ML-r2SCAN+rVV10 predicts that the (010) surface plane of Rb2ZnSiSe4 (Pc, #7) has an ionization potential of 4.78 eV.
ML-DFT-r2SCAN predicts that gadolinium orthogallate (Pmn2_1, #31) has an electronic permittivity of 4.30.
ML-r2SCAN with hybrid band edges predicts that a-Ga0.9Be0.1O1.45/InGaSb2 (remark: a learned potential made the glass; this method failed a lab check) has an electron barrier of 0.92 eV.
ML-DFT-r2SCAN predicts that amorphous Ba94Mo6 at 2.199 g/cm³ (remark: a learned potential made the glass) has a static dielectric constant of 15.0.
ML-r2SCAN with HSE06 band edges gives N on Bi's site in TbBi2O4Br (P4/mmm) (remark: further charges may be stable; 4f levels left out) a transition level above valence band (0/-1) of 1.84 eV.
ML-DFT-HSE06 gives amorphous silicon scandium yttrium oxynitride (Si0.68Sc0.24Y0.08O1.227N0.409) (remark: a learned potential made the glass) an estimated gap with tail states of 4.48 eV.
ML-r2SCAN+rVV10 predicts that a-CH (atomic ratio C:H = 68:32, 1.951 g/cm3) (remark: a learned potential made the glass) has a Young's modulus of 161 GPa.
ML-DFT-r2SCAN gives the (110) surface plane of Hf4Ni2S (C2/m, #12) a surface energy of 1.75 J/m2.
ML-r2SCAN+rVV10 predicts that the (11-20) surface of BaCu3Al2 (P3m1) has a work function of 3.36 eV.
ML-r2SCAN+rVV10 with HSE06 band edges gives interstitial Li in LiNdS2 (R-3m) (remark: further charges may be stable; 4f levels left out) a transition level above valence band (+1/0) of 2.59 eV.
ML-r2SCAN+rVV10 predicts that In(101) on MgF2(100) (rutile structure) (remark: this method failed a lab check) has a work of separation of 0.22 J/m².
ML-DFT-r2SCAN gives ZnSb2O4 (P42/mbc) (temperature: 300) a mean lattice thermal conductivity with one isotope of each element at 300 K by the Boltzmann equation in r2SCAN of 1.95 W/(m K).